Approximate values from a learned model:

At the ML-DFT-r2SCAN level, La1 Ru1 V5 in P4/mmm, no. 123 shows a predicted energy band gap of 0.00 eV.
At the ML-DFT-r2SCAN level, Ba3 Ca1 Sn3 in Cmcm, no. 63 shows a predicted energy band gap of 0.00 eV.
At the ML-r2SCAN+D4 level, Bi1 O6 S6 Te1 W3 in P21/c, no. 14 shows a predicted energy band gap of 0.40 eV.
At the ML-DFT-r2SCAN level, Nb1 Zr5 in Amm2, no. 38 shows a predicted energy band gap of 0.00 eV.
At the ML-r2SCAN+U level, CaGa2O4 in Pnma shows a predicted energy band gap of 4.11 eV.
At the ML-DFT-r2SCAN level, As1 N2 P1 Y4 in R3m, no. 160 shows a predicted energy band gap of 0.00 eV.
According to ML-DFT-r2SCAN, C4 N4 P1 Ta1 Ti5 in R-3m, no. 166 has a predicted energy band gap of 0.00 eV.
At the ML-DFT-r2SCAN level, C1 N2 Nb1 Ti2 in P31m, no. 157 shows a predicted energy band gap of 0.00 eV.
According to ML-DFT-r2SCAN, Ag3 Ir2 Zn6 Zr13 in I4/mcm, no. 140 has a predicted energy band gap of 0.00 eV.
According to ML-DFT-r2SCAN, As2 O8 Rb1 Tl3 in P-3m1, no. 164 has a predicted energy band gap of 3.45 eV.
According to ML-DFT-r2SCAN, Ga4 O7 Pb1 in Cmc21, no. 36 has a predicted energy band gap of 3.68 eV.
At the ML-DFT-r2SCAN level, Hf3 Se1 Si4 in I-4m2, no. 119 shows a predicted energy band gap of 0.00 eV.